# Predictions of a model fitted to DFT for known or invented materials

Task: estimate the ML-r2SCAN+U result for Ca₂Al₂₂O₃₃ [P1, triclinic].
Answer: K_0 178 GPa

Task: estimate the ML-r²SCAN result for SmEu₂Nb₃O₁₂ [P1̄, triclinic].
Answer: K_0 133 GPa